# Estimates from a network trained on simulations for real and hypothetical materials (not calculations)

Calculations on tetragonal ordered InSb0.5P0.5 in I-42d with ML-r²SCAN+rVV10 yield a width of the largest phonon bandgap of 91 cm-1.

Calculations on triclinic Al3Li15Te2PO19 in P-1 with ML-r2SCAN yield a width of the largest phonon bandgap of 37 cm-1.

With ML-r2SCAN, we obtain for triclinic Mn2O5P in P-1 a width of the largest phonon bandgap of 226 cm-1.

Calculations on rhombohedral Ni3ReNa2SbO10 in R-3m with ML-r²SCAN+U yield a width of the largest phonon bandgap of 57 cm-1.

Calculations on monoclinic Ni2GeS3 in Cc with ML-r2SCAN yield a width of the largest phonon bandgap of 32 cm-1.

With ML-r2SCAN, we obtain for tetragonal Pt2PdMn in P4/mmm a width of the largest phonon bandgap of 2 cm-1.

With ML-r2SCAN, we obtain for hexagonal NiCN2 (nickel carbodiimide) in P63/mmc a width of the largest phonon bandgap of 699 cm-1.

With ML-r2SCAN, we obtain for cubic PtCu2La in Fm-3m a width of the largest phonon bandgap of 4 cm-1.